Machine-learning estimates, not calculations

## molybdenite (molybdenum disulphide) (P63/mmc), potassium–phosphorus complex (K_i–P_S)
ML-HSE06 hybrid DFT results
E_bind for (P_S–K_i)^× from P_S′ + K_i^• (positive = bound): 0.54 eV

## 4H-silicon carbide, fluorine–germanium complex (F_i–Ge_C)
estimated HSE06 hybrid DFT results
E_bind for neutral defects (positive = bound): 1.3 eV